Estimates for ideal, clean interfaces

{"formula": "PtSi(210) (MnP structure) with a Pt(111) overlayer", "xc": "ML-predicted r²SCAN+rVV10", "remark": "this method has passed no lab check, and failed one on pairs that react", "work of separation [J m⁻²]": 3.5}
{"formula": "tetragonal MnPd(110) deposited on cubic SrTiO₃(110)", "xc": "ML-predicted r²SCAN+rVV10", "remark": "this method failed a lab check: work of separation", "work of separation [J m⁻²]": 1.3}
{"formula": "L10 NbIr(100) deposited on hexagonal Mg(10-11)", "xc": "ML-predicted r²SCAN+rVV10", "work of separation [J m⁻²]": 3.6}
{"formula": "tetragonal YSi₂(103) deposited on L12 NbRh₃(110)", "xc": "ML-predicted r²SCAN+rVV10", "work of separation [J m⁻²]": 4.5}
{"formula": "P4/mmm MnPt(101) on R-3m B6O(0001)", "xc": "ML-predicted r²SCAN+rVV10", "remark": "this method failed a lab check: work of separation", "work of separation [J m⁻²]": 3.3}
{"formula": "orthorhombic ScGe(001) deposited on rhombohedral Cs₂O(10-14)", "xc": "ML-predicted r²SCAN+rVV10", "remark": "this method failed a lab check: work of separation", "work of separation [J m⁻²]": 1.2}
{"formula": "hexagonal NbN(10-11) deposited on tetragonal Ni₂B(101)", "xc": "ML-predicted r²SCAN+rVV10", "work of separation [J m⁻²]": 4.1}
{"formula": "hexagonal LaZn₅(10-10) deposited on NaCl-type HoN(100)", "xc": "ML-predicted r²SCAN+rVV10", "remark": "this method failed a lab check: work of separation", "work of separation [J m⁻²]": 1.7}
{"formula": "Cd(0001) on MoO2(010) (tugarinovite structure)", "xc": "ML-predicted r²SCAN+rVV10", "remark": "this method has passed no lab check, and failed one on pairs that react", "work of separation [J m⁻²]": 0.6}
{"formula": "rhombohedral NiCl₂(0001) deposited on rhombohedral Sr₂NBr(0001)", "xc": "ML-predicted r²SCAN+rVV10", "work of separation [J m⁻²]": 0.2}
{"formula": "P6/mmm NbAu2(11-20) on Fd-3m C(100)", "xc": "ML-predicted r²SCAN+rVV10", "remark": "this method failed a lab check: work of separation", "work of separation [J m⁻²]": 3.3}
{"formula": "bcc Mo(110) deposited on hexagonal PtSn(10-10)", "xc": "ML-predicted r²SCAN+rVV10", "work of separation [J m⁻²]": 3}
{"formula": "cubic V₃Sb(110) deposited on cubic BaSnO₃(110)", "xc": "ML-predicted r²SCAN+rVV10", "remark": "this method failed a lab check: work of separation", "work of separation [J m⁻²]": 3.9}
{"formula": "D03 LaMg₃(111) deposited on rhombohedral Al₂O₃(0001)", "xc": "ML-predicted r²SCAN+rVV10", "remark": "this method failed a lab check: work of separation", "work of separation [J m⁻²]": 2.1}
{"formula": "orthorhombic FeB(210) deposited on CsCl-type HoHg(110)", "xc": "ML-predicted r²SCAN+rVV10", "work of separation [J m⁻²]": 2.7}
{"formula": "orthorhombic V₃B₄(112) deposited on hexagonal ZrNi₃(10-10)", "xc": "ML-predicted r²SCAN+rVV10", "work of separation [J m⁻²]": 4.5}